| Crystal | Symmetry | Theory | Remark | Minimum phonon thermal conductivity [W/mK] |
|---|---|---|---|---|
| tetragonal YMn₂Ga₅ | #139 | ML-DFT-r2SCAN | probably metallic, and in good metals electrons carry most of the heat | 0.92 |
| SiMn3O6 | Cc | ML-r²SCAN+U | - | 1.57 |
| cubic PtP₆₄ | #215 | ML-DFT-r2SCAN | - | 0.83 |
| Zr13B4N10 | C2/m | ML-DFT-r2SCAN | probably metallic, and in good metals electrons carry most of the heat | 1.90 |
| cubic Pb₂MgMoO₆ | #225 | ML-DFT-r2SCAN | - | 1.13 |
| orthorhombic Y₃Pt₂Zn₉ | #71 | ML-DFT-r2SCAN | probably metallic, and in good metals electrons carry most of the heat | 0.726 |
| tetragonal La₂SiPIrAu | #85 | ML-DFT-r2SCAN | probably metallic, and in good metals electrons carry most of the heat | 0.610 |
| cubic MgPdMo₄ | #216 | ML-DFT-r2SCAN | probably metallic, and in good metals electrons carry most of the heat | 1.04 |